{"formula": "WN(0001) on BeSiN₂(100)", "xc": "ML-r²SCAN+rVV10", "remark": "this method failed a lab check", "work of interfacial separation [J/m2]": 4.15}
{"formula": "Fm-3m HfO2(111) on P-3m1 Li2CeN2(0001)", "xc": "ML-r²SCAN+rVV10", "remark": "this method failed a lab check", "work of interfacial separation [J/m2]": 0.90}
{"formula": "YF₃(010) on ScPtSb(110)", "xc": "ML-r²SCAN+rVV10", "remark": "this method failed a lab check", "work of interfacial separation [J/m2]": 0.71}
{"formula": "Ni₂Si(001) on Ru(0001), coincidence cell 2", "xc": "ML-r²SCAN+rVV10", "remark": "this method failed a lab check", "work of interfacial separation [J/m2]": 4.52}
{"formula": "F-43m ZnSe(100) on Fd-3m MgSc2S4(100)", "xc": "ML-r²SCAN+rVV10", "remark": "this method failed a lab check", "work of interfacial separation [J/m2]": 1.53}
{"formula": "WC(10-10) on Nb₃B₄(001)", "xc": "ML-r²SCAN+rVV10", "remark": "this method failed a lab check", "work of interfacial separation [J/m2]": 5.27}
{"formula": "Ti₃Se₄(11-20) on Ba₂SnO₄(001)", "xc": "ML-r²SCAN+rVV10", "remark": "this method failed a lab check", "work of interfacial separation [J/m2]": 0.48}
{"formula": "Tl(10-10) on BeO(10-10)", "xc": "ML-r²SCAN+rVV10", "remark": "this method failed a lab check", "work of interfacial separation [J/m2]": 0.41}
{"formula": "Na₄OI₂(001) on FeAs₂(010)", "xc": "ML-r²SCAN+rVV10", "remark": "this method failed a lab check", "work of interfacial separation [J/m2]": 0.28}
{"formula": "SrF₂(110) on MgAl₂C₂(0001)", "xc": "ML-r²SCAN+rVV10", "remark": "this method failed a lab check", "work of interfacial separation [J/m2]": 0.64}
{"formula": "Ag₂F(01-11) on CaTe(100)", "xc": "ML-r²SCAN+rVV10", "remark": "this method failed a lab check", "work of interfacial separation [J/m2]": 1.08}
{"formula": "Fm-3m NdTe(100) on F-43m SiC(100)", "xc": "ML-r²SCAN+rVV10", "remark": "this method failed a lab check", "work of interfacial separation [J/m2]": 2.99}